Predictions of a model fitted to DFT for real and hypothetical materials.

The (001) surface of CaMo2O7 (space group P21/c) was studied in an ML model of the study of adsorption in HSE06 (starting from r²SCAN's structures), where its N adsorption energy (HSE06) equals 2.9 eV.
Within ML-RPBE, a (01-2)-oriented Cs3Na4Nb3Cl12O11 surface (space group P-1) is found to have an adsorption energy of atomic hydrogen at the GGA-RPBE level of 0.0 eV.